Learned estimates of DFT results:

When a vacant Sc site (Va_Sc) in Bi8ScIn7O24 [P1, no. 1] (under the most favorable growth conditions for the defect) is calculated with ML-r2SCAN with HSE06 band edges (remark: further charges may be stable), the formation energy with Fermi level in mid gap is 0.26 eV.

We ran an ML model of the study of a defect (r2SCAN+rVV10, against HSE06's band edges) on Cl in an interstitial position (Cl_i) in Sr2Zn2P3 [C2/m, no. 12] (remark: further charges may be stable) and found that its defect's formation energy in mid-gap, under the growth that favours it is 2.52 eV.

When Ni in an interstitial position (Ni_i) in B4C [Cm, no. 8] is calculated with an ML model of the study of a defect (r2SCAN, against HSE06's band edges) (remark: further charges may be stable), the defect's formation energy in mid-gap, under the growth that favours it is 3.09 eV.

When a F-on-Mg antisite defect (F_Mg) in PbMgF4 [Cmc2_1, no. 36] (under the most favorable growth conditions for the defect) is calculated with ML-r2SCAN with HSE06 band edges (remark: further charges may be stable), the formation energy with Fermi level in mid gap is 0.14 eV.

We ran ML-r2SCAN with HSE06 band edges on a Zr-on-Ti antisite defect (Zr_Ti) in ordered SrZr0.2Ti0.8O3 [Imm2, no. 44] (under the most favorable growth conditions for the defect) (remark: further charges may be stable) and found that its formation energy with Fermi level in mid gap is 0.07 eV.

We ran ML-r2SCAN+rVV10 with HSE06 band edges on a vacant As site (Va_As) in AsClSe [C2/m, no. 12] (under the most favorable growth conditions for the defect) (remark: further charges may be stable) and found that its formation energy with Fermi level in mid gap is 0.45 eV.

When C in an interstitial position (C_i) in LiAsSe2 [Cc, no. 9] (under the most favorable growth conditions for the defect) is calculated with ML-r2SCAN with HSE06 band edges (remark: further charges may be stable), the formation energy with Fermi level in mid gap is 3.21 eV.

We ran an ML model of the study of a defect (r2SCAN, against HSE06's band edges) on Mn on the Sc site (Mn_Sc) in ordered Sc0.25Al0.75N [Cm, no. 8] (remark: further charges may be stable) and found that its defect's formation energy in mid-gap, under the growth that favours it is -0.19 eV.

We ran ML-r2SCAN+rVV10 with HSE06 band edges on Li on the Mg site (Li_Mg) in spinel Y2MgSe4 (under the most favorable growth conditions for the defect) (remark: further charges may be stable) and found that its formation energy with Fermi level in mid gap is 0.33 eV.

When O on the As site (O_As) in MgAs2 [I4_122, no. 98] (under the most favorable growth conditions for the defect) is calculated with ML-r2SCAN with HSE06 band edges (remark: further charges may be stable), the formation energy with Fermi level in mid gap is 3.65 eV.

We ran ML-r2SCAN with HSE06 band edges on F on O's site in Ga2Sn2O5 [Cccm] (in the growth that favours it most) (remark: further charges may be stable) and found that its formation energy with Fermi level in mid gap is 0.44 eV.

We ran an ML model of the study of a defect (r2SCAN+rVV10, against HSE06's band edges) on N on Te's site in Ag2MgSiTe4 [I-42m] (remark: further charges may be stable) and found that its defect's formation energy in mid-gap, under the growth that favours it is 2.91 eV.

We ran ML-r2SCAN with HSE06 band edges on N on the O site (N_O) in ordered Mg0.75Zn0.25O [P-43m, no. 215] (under the most favorable growth conditions for the defect) (remark: further charges may be stable) and found that its formation energy with Fermi level in mid gap is 3.34 eV.

When interstitial H in CsPd2S3 [R-3m] is calculated with an ML model of the study of a defect (r2SCAN+rVV10, against HSE06's band edges) (remark: further charges may be stable), the defect's formation energy in mid-gap, under the growth that favours it is 1.24 eV.

We ran ML-r2SCAN+rVV10 with HSE06 band edges on interstitial Se in Ba8Te4Se3S [R-3m] (in the growth that favours it most) (remark: further charges may be stable) and found that its formation energy with Fermi level in mid gap is 1.32 eV.

We ran an ML model of the study of a defect (r2SCAN+rVV10, against HSE06's band edges) on interstitial H in Hg3SeS2 [Cc] (remark: further charges may be stable) and found that its defect's formation energy in mid-gap, under the growth that favours it is 0.44 eV.